Machine-learning estimates for possibly hypothetical materials (not simulated directly).

ML-r2SCAN meta-GGA run on MgPt2Zn (space group No. 139) finished: total DOS at the Fermi energy = 0.214 per eV per atom
ML-r2SCAN+SOC run on Ca3Be2TiSi2As6O20 (space group No. 165) finished: E_g (r2SCAN+SOC) = 2.88 eV
ML-r2SCAN meta-GGA run on MgBAs2Pt9 (space group No. 139) finished: g(E_F) = 0.417 per eV per atom
ML-r2SCAN+rVV10 shifted to the HSE06 gap run on Sr11GaP9 (space group No. 45) finished: refractive index along the c axis at 589 nm = 3.41
ML-HSE06 hybrid DFT run on K4BaLa6S12 (space group No. 12) finished: estimated energy gap including spin-orbit interaction = 3.24 eV
ML-r2SCAN meta-GGA run on Mg3(SeO3)2Cl2 (space group C2/m) finished: estimated E_g^dir = 4.92 eV
ML-r2SCAN meta-GGA run on CaY2Zn4Au2 (space group No. 123) finished: reflectance at a wavelength of 550 nm = 56.2 %
ML-r2SCAN+rVV10 run on Ag3BiTe4 (space group No. 31) finished: elastic tensor component C44 = 4.5 GPa
ML-r2SCAN meta-GGA run on Al3FeB7 (space group No. 117) finished: interband contribution to ε_2 at 1.25 eV = 17.1
ML-r2SCAN+rVV10 run on I41/amd WB(001) on C2/m TaSb2(10-1) finished: contact potential V_c = -0.19 eV
ML-r2SCAN+rVV10 run on BaAgCl3 (space group No. 90) finished: E(VB) − E(VB−1) = 0.003 eV
ML-r2SCAN+U run on FeGaRh2O6 (space group No. 59) finished: c_v at 298 K = 0.432 kJ/(kg K)